Sn₂Ta₄Zr₉C₃O₂₄ (#5), temperature: 300 by ML-DFT (r2SCAN) -> mean lattice thermal conductivity with one isotope of each element at 300 K by the Boltzmann equation in r2SCAN 2.1 W/(m K)
NaTmO2 (P2/c), at 300 K by ML-DFT (r2SCAN) -> isotopically pure lattice thermal conductivity 7 W/(m K)
Sr5Ni4Mg (C2/m) by ML-DFT (r2SCAN) -> energy of formation 0.0 eV per atom
NiZnP₂S₆ (#10), (011)-oriented surface by ML-RPBE -> adsorption energy of H by RPBE 0.6 eV
C₁₂H₃₄B₁₂N₄ (#2) by ML-r2SCAN, quasi-harmonic to first order -> mean linear thermal expansion at 300 K by r2SCAN 26 10⁻⁶/K
Re₂Y₅O₁₂ (#12) by ML-DFT (r2SCAN) -> bulk modulus 175 GPa
melt-quenched amorphous 89.2WO₃-7.5Ta₂O₅-3.2SrO (mol%) by ML-r2SCAN with HSE06's shift (remark: a learned potential made the glass; this method failed a lab check) -> estimated Tauc gap 4.0 eV
K₆O₂Se (#162) by ML-hybrid DFT (HSE06) -> estimated band gap 2.2 eV
SnHfO₄ (#14) by ML-hybrid DFT (HSE06) -> electronic permittivity 4.0
In0.3125Al0.6875As0.9375P0.0625/Al0.3125Ga0.6875Sb on InP(001) by ML-HSE06+SOC (remark: this method failed a lab check) -> hole barrier from the first layer into the second -1.0 eV
Zn₀.₂₅Cd₀.₇₅Se/ZnSe₀.₃₁₂₅Te₀.₆₈₇₅ heterostructure on a (110) CdSe substrate by ML-HSE06+SOC (remark: this method failed a lab check) -> electron barrier from the first layer into the second 0.8 eV
Pt₂PdMgO₆ (#65), nitrogen atom occupying an oxygen lattice site (NO) by ML-r2SCAN with HSE06 band edges (remark: further charges may be stable) -> transition level above valence band (0/-1) 1.0 eV
melt-quenched amorphous S₁₀Se₉₀ by ML-DFT (r2SCAN) (remark: a learned potential made the glass) -> static dielectric constant 8
amorphous Sb9Ge14As77 by an ML model of a learned potential -> density 4.8 g/cm³
AgBaTeF (#129), nitrogen atom occupying a tellurium lattice site (NTe) by ML-r2SCAN+rVV10 with HSE06 band edges (remark: further charges may be stable) -> transition level above valence band (0/-1) 0.9 eV
nickel diselenide (#61) by ML-r2SCAN+U and HSE06 -> static permittivity 15